These calculated values have been blurred a little, so none is exact

According to approximate r2SCAN, O_Si bound to a nearest-neighbour Si vacancy [0] in Si (diamond-cubic, unpaired electrons: 2) (remark: If the spin changes on the way, to 0 unpaired electrons, the barrier in r2SCAN could be as low as 1.97 eV; If the spin changes on the way, to 0 unpaired electrons, the barrier in HSE06 could be as low as 2.16 eV; In r2SCAN, in the smaller cell, this record's own spin lies at only 1.89 eV at the highest saddle of the path with 0 unpaired electrons) has a migration energy (in all three dimensions) of 2.35 eV.
At the approximate HSE06 level, interstitial vanadium diffusion in monoclinic ZrO$_2$ (q=+5) shows a migration energy along [1 0 1] of 1.89 eV.
According to approximate r2SCAN, interstitially diffusing Ge in charge state 0 in Y2O3 in Ia-3 (bixbyite) has a kinetic barrier to long-range diffusion (in all three dimensions) of 0.83 eV.
According to approximate r2SCAN, Cr migration by the interstitial mechanism in La2O3 in P-3m1 (hexagonal, charge +3, unpaired electrons: 3) (remark: The lowest form's or the saddle's largest moves, in the smaller cell and then in HSE06, add up to over 0.8 Å, so HSE06's value is less sure) has a long-range migration barrier (within the (0 0 1) plane) of 1.19 eV.
At the approximate r2SCAN level, K interstitial with charge +1 in SiC in P63mc (4H) (remark: r2SCAN's barrier changed by -0.42 eV from the smaller supercell to the larger, so it may not be converged in the cell's size; At the highest saddle the closed shell isn't the lowest electronic state) shows a migration barrier (within the (0 0 1) plane) of 1.88 eV.
According to approximate HSE06, Fe in interstitial configuration, q = +3 in Y3Al5O12 in Ia-3d (garnet, unpaired electrons: 5) has a migration barrier (in all three dimensions) of 0.92 eV.